{"compound": "NaLiNpS3", "space_group": "P21/m", "method": "ML-r²SCAN", "m_h* [mₑ]": 5.7}
{"compound": "Li2SiTe3", "space_group": "#9", "method": "ML-HSE06 with spin-orbit coupling where it matters, averaged at 300 K, over all directions", "average hole effective mass (HSE06) [mₑ]": 0.71}
{"compound": "Yb3DyAl3CoO12", "space_group": "Cc", "method": "ML-r²SCAN", "m_h* [mₑ]": 11.3}
{"compound": "AcCsNbO4", "space_group": "#11", "method": "ML-r²SCAN+U", "m_h* [mₑ]": 4.4}
{"compound": "As5LaSi3", "space_group": "#4", "method": "ML-r²SCAN+rVV10", "m_h* [mₑ]": 0.58}
{"compound": "Al2NiSe4", "space_group": "#5", "method": "ML-r²SCAN", "m_h* [mₑ]": 1.77}
{"compound": "C4H4Se2S2", "space_group": "#14", "method": "ML-r²SCAN+rVV10", "m_h* [mₑ]": 2.39}
{"compound": "Fe3(OH)9·H2O", "space_group": "#4", "method": "ML-r²SCAN+U", "m_h* [mₑ]": 7.3}
{"compound": "CuNd3Se7Sn", "space_group": "#173", "method": "ML-r²SCAN+rVV10", "m_h* [mₑ]": 1.03}
{"compound": "CdIn14SSe21", "space_group": "#8", "method": "ML-r²SCAN", "m_h* [mₑ]": 1.72}
{"compound": "Ba7Bi5Lu3O24", "space_group": "#11", "method": "ML-r²SCAN", "m_h* [mₑ]": 3.01}
{"compound": "Ba3Te2Ir3F30", "space_group": "P21", "method": "ML-r²SCAN+rVV10", "m_h* [mₑ]": 38}